Estimated by a model fitted to DFT

1. Ti (0001) (P63/mmc)/HfGe2 (021) (Cmcm) interface: ML-r²SCAN+rVV10 work of separation 3.74 J/m2
2. Hf3AlN (001) (Cmcm)/ZrSi2 (021) (Cmcm) interface: ML-r²SCAN+rVV10 work of separation 2.94 J/m2
3. Mo3Ga (111) (Pm-3n)/PtIn2 (111) (Fm-3m) interface: ML-r²SCAN+rVV10 work of separation 2.78 J/m2
4. AgMg(110) on Y2Si2O7(110) (thortveitite structure): ML-r²SCAN+rVV10 (remark: this method failed a lab check: a work of adhesion's change between two substrates) work of separation 1.05 J/m2
5. V3B4 (112) (Immm)/BeO (10-10) (P63mc) interface: ML-r²SCAN+rVV10 (remark: this method failed a lab check: work of separation) work of separation 1.3 J/m2
6. Sr (10-10) (P63/mmc)/TiAl3 (001) (I4/mmm) interface: ML-r²SCAN+rVV10 work of separation 1.69 J/m2
7. K(110) on Sb2O3(100) (valentinite structure): ML-r²SCAN+rVV10 (remark: this method failed a lab check: a work of adhesion's change between two substrates) work of separation 0.51 J/m2
8. Ti2GaC (0001) (P63/mmc)/Cu3TaSe4 (110) (P-43m) interface: ML-r²SCAN+rVV10 (remark: this method failed a lab check: work of separation) work of separation 2.5 J/m2
9. I4/mmm RbAgO(101) on R-3c Al6Ge5(10-11): ML-r²SCAN+rVV10 work of separation 0.81 J/m2
10. Cmcm Pd3S(111) on Fm-3m Au(111): ML-r²SCAN+rVV10 work of separation 2.59 J/m2
11. In (101) (I4/mmm)/InP (110) (F-43m) interface: ML-r²SCAN+rVV10 (remark: this method failed a lab check: work of separation) work of separation 0.82 J/m2
12. Fd-3m YPt2(111) on I4/mmm TiAl3(001): ML-r²SCAN+rVV10 work of separation 3.94 J/m2